Estimates, from a fitted model

Each compound, then its ML-estimated bulk modulus [GPa]
Rb3P is 14.4
Ba0.4La0.6FeO2.833 is 143
GaSiAg9S8 is 52
Al2CdSi2O8 (C2/c) is 97
Ga2BaDy2O7 is 138
CuIn2Se4 (Fd-3m) is 56
NiSi0.25P0.75 (P213) is 171
Co5Nd3O12 is 169
RuB2O5 is 177
Er0.7La1.3C2.946 is 104
Cu3W7 (P63mc) is 262
CoCu2 is 148
Si0.9Ge0.1C1.017B0.015 is 211
MgSbClF4 is 29.8
VErS4 is 60
Sn2Cu3F10 is 34.4